SrMn2Br6 [P-31m] by ML-r²SCAN+U → A^U 0.78